ML-r2SCAN predicts that Sr₂La₃Si₃O₁₂F (space group P6₃/m) has a F_vib including zero-point energy at 200 K of 59.6 meV/atom.